Predictions of a model fitted to DFT for real and hypothetical materials (not simulated directly).

Task: estimate the ML-r2SCAN+rVV10 result for the (210) surface of Mg2GeSiN4 (I-4).
Answer: ionization potential (IP) 5.02 eV

Q: What does ML-DFT-r2SCAN give for V4GaC2As (P-6m2)?
A: The Drude plasma energy ħΩ_p is 3.41 eV.

Task: estimate the ML-DFT-r2SCAN result for a neutral missing antimony atom in Hf2Sb (P4/nmm) (under antimony-rich conditions).
Answer: defect formation energy 3.64 eV

Q: What does ML-DFT-r2SCAN give for Ba4GdYAl2O10 (P-1)?
A: The effective mass of a hole (m*h) is 6.1 m_0.